Ni6Sr4O19 (No. 197); ML-r2SCAN, quasi-harmonic to first order; r2SCAN-calculated average linear thermal expansivity at T = 300 K 10 10⁻⁶/K